All results below come from a machine-learned surrogate that estimates what the named method would give; none is a calculation or measurement. Some random noise has been added.

Estimated total binding energy (fully separated minus clustered, neutral charge states throughout) for a monovacancy with one Mg and one In substituted in its first shell in Ge (Fd-3m) (ML-estimated HSE06): 2.3 eV.
Here the work of separation (relaxed separated slabs minus the joined interface, per unit area, with the impurity on its preferred side) for the Re(0001)-on-rutile-type TiO2(101) interface carrying H at an areal density of 13.0 nm^-2 (remark: not checked against measurements) is given by ML-estimated r2SCAN as about 0.2 J/m2.
For reference, the ML-estimated HSE06 neutral complex binding energy for an extra Ni atom between lattice sites immediately neighbouring vanadium at an interstitial site in zinc-blende GaSb is 0.76 eV.
For reference, the ML-estimated HSE06 pair binding energy (energy of the isolated neutral defects minus that of the neutral pair) for SiGe (F-43m) containing a single Pt atom replacing Ge and the Ge monovacancy as nearest neighbours is 1.47 eV.
Next is the Sc interstitial at an interface site in the Sc3Si5 (AlB2 type with ordered vacancies)/Si(001) stack (remark: an idealized interface), where ML-estimated r2SCAN puts the segregation energy (energy change on moving the dopant from inside the semiconductor to its most stable interface site) at -0.8 eV.
According to ML-estimated HSE06, the binding energy (separated minus paired, all defects neutral) for a complex of Li occupying one Sr site and interstitial N at nearest-neighbour separation in tetragonal SrTiO3 equals 1.1 eV.
The ML-estimated r2SCAN result for the work of separation (relaxed separated slabs minus the joined interface, per unit area, with the impurity on its preferred side) of the Co(0001)/SrO-ended cubic perovskite-type SrTiO3(001) interface with an amount of B equivalent to 1/4 ML (remark: not checked against measurements) is about 2.6 J/m².
